Estimates, from a fitted model

For each compound: ML-estimated volume per atom V₀ [Å³]; ML-estimated heat conductivity [W/(m K)]; ML-estimated formation enthalpy [eV atom⁻¹]; ML-estimated bulk modulus B [GPa]; ML-estimated rigidity modulus [gigapascals]
niobium molybdenum sulfide (NbMo₂S₄) 17.24, 3.33, -1.0, 110, 63
Ibam Rb2Zn0.8Mn0.2O2 20.2, 1.13, -1.6, 43, 15.1
orthorhombic Li₆GaH₆Se₂Au₄ (P2₁2₁2₁) 13.70, 4.21, -0.46, 37, 17.2
Rb₂NdB₂HO₆ 14.18, 1.22, -2.7, 54, 23.5
NdIN7O15 14.68, 1.29, -0.60, 20, 10.7
intermetallic Er₁.₉₂Ho₀.₀₈InRu 22.4, 22.4, -0.57, 80, 40.4
GaN7PS7Br 21.0, 1.93, 0.17, 13, 7.1
P21/c NiCl2O8 12.83, 2.98, -0.33, 31, 18.9
Ag₂Sn₂C₃O₆F₃ 14.81, 1.23, -1.3, 23, 11.6
Rb₂PtBr₄I₂ 34.5, 0.52, -1.1, 15, 7.0
H₃GaC₂Br₃N 19.30, 1.35, -0.41, 10, 5.3
potassium ruthenium oxide (K₃Ru₂O₆) 15.32, 2.41, -1.5, 71, 28.7
europium magnesium nitride (EuMg₂N₂) 14.24, 8.7, -1.1, 100, 76
NaTbNd6CrSe14 24.5, 0.73, -1.8, 66, 29.0
La19.95Hf1.05Mn8Sn7C12 23.3, 1.47, -0.56, 70, 37.8
Cs₂Cd₃Si₂Se₈ 30.4, 0.55, -0.9, 22, 11.1
scandium tantalum copper sulfide (ScTaCuS₄) 19.26, 1.48, -1.3, 90, 34.9
SiGa8Ir4 15.27, 11.4, -0.48, 160, 65
potassium silver aluminum arsenide (K₂AgAlAs₂) 27.0, 1.12, -0.58, 29, 15.7
potassium titanium oxide (KTi₂O₄) 12.46, 2.71, -3.1, 110, 57
strontium copper gold arsenide (Sr₇Cu₄₃.₉₇Au₀.₀₃As₂₃) 16.20, 10.7, -0.27, 79, 28.8
Rb₂Co₃H₆S₃O₁₆ 11.53, 1.92, -1.5, 39, 21.8
Ba₂CaGa₀.₀₆Fe₁.₉₄CuCl₁₄ 25.7, 0.90, -1.8, 25, 10.7
cubic magnesium nitride (MgN) (Fm3̄m) 10.95, 13.1, -0.65, 110, 83
Cs₂Al₆Ge₃Se₁₄ 28.0, 0.84, -1.0, 22, 13.5
NdH₃PdSO₇ 11.70, 1.94, -1.8, 47, 19.8
tetragonal Cd₃As₀.₄₉P₁.₅₁ (P4₂/nmc) 23.7, 1.99, -0.21, 62, 24.1
C2 Ag2Pb4H6O4F 14.24, 1.63, -0.73, 38, 13.1
Li1.941C1.941B0.26O4.74 10.15, 2.54, -1.9, 36, 23.2
Na₂Mn₂Cd₄Si₄O₁₅ 12.55, 2.12, -2.4, 100, 38.9
potassium iridium fluoride (K₂IrF₅) 15.47, 1.27, -2.4, 33, 16.1
C₈H₄ClPSeS 14.02, 2.57, 0.05, 12, 6.0